crystal	functional	result
I4/mcm SrS2(112) on I-42d CuInSe2(110)	ML-r2SCAN+rVV10 with HSE06 band edges	VBM of SrS2 relative to CuInSe2 -0.15 eV
P63/mmc LiNbO2(0001) on P42/mnm TiO2(110), fit 2	ML-r2SCAN+rVV10 with HSE06 band edges	VBM of LiNbO2 relative to TiO2 2.92 eV
P63/mmc MoS2(0001) on P63/mmc GaSe(0001)	ML-r2SCAN+rVV10 with HSE06 band edges	VBM of MoS2 relative to GaSe -0.22 eV
TeO2(100) [P41212]/SrAl4O7(001) [C2/c] heterojunction	ML-r2SCAN+rVV10 with HSE06 band edges	VBM of TeO2 relative to SrAl4O7 0.41 eV
CuGaTe2(110) [I-42d]/LaYO3(110) [Pnma] heterojunction	ML-r2SCAN+rVV10 with HSE06 band edges	VBM of CuGaTe2 relative to LaYO3 2.48 eV
ScPtSb(110) [F-43m]/RuP2(010) [Pnnm] heterojunction	ML-r2SCAN+rVV10 with HSE06 band edges	VBM of ScPtSb relative to RuP2 1.23 eV
SiS2(100) [Ibam]/PdSe(001) [P42/mbc] heterojunction	ML-r2SCAN+rVV10 with HSE06 band edges	VBM of SiS2 relative to PdSe -1.82 eV
ScNiBi(110) [F-43m]/AgI(110) [F-43m] heterojunction	ML-r2SCAN+rVV10 with HSE06 band edges	VBM of ScNiBi relative to AgI 2.03 eV
BaF2(110) [Fm-3m]/ZnP2(001) [P43212] heterojunction	ML-r2SCAN+rVV10 with HSE06 band edges	VBM of BaF2 relative to ZnP2 -4.63 eV
InSe(0001) [P63/mmc]/BaWO4(101) [I41/a] heterojunction	ML-r2SCAN+rVV10 with HSE06 band edges	VBM of InSe relative to BaWO4 1.14 eV
CaF2(110) [Fm-3m]/SrAu2O4(110) [I41/a] heterojunction	ML-r2SCAN+rVV10 with HSE06 band edges	VBM of CaF2 relative to SrAu2O4 -3.20 eV
MoSe2(0001) [P63/mmc]/MoO3(100) [Pnma] heterojunction	ML-r2SCAN+rVV10 with HSE06 band edges	VBM of MoSe2 relative to MoO3 2.86 eV
BaS(100) [Fm-3m]/Si2N2O(110) [Cmc21] heterojunction	ML-r2SCAN+rVV10 with HSE06 band edges	VBM of BaS relative to Si2N2O 0.80 eV
Fm-3m NaI(110) on R-3c Al2O3(0001)	ML-r2SCAN+rVV10 with HSE06 band edges	VBM of NaI relative to Al2O3 1.83 eV
HfO2(110) [Pca21]/HfO2(100) [P42/nmc] heterojunction	ML-r2SCAN+rVV10 with HSE06 band edges	VBM of the film relative to the substrate 0.02 eV
SrSe(100) [Fm-3m]/Sr3As4(110) [Fdd2] heterojunction	ML-r2SCAN+rVV10 with HSE06 band edges	VBM of SrSe relative to Sr3As4 -1.06 eV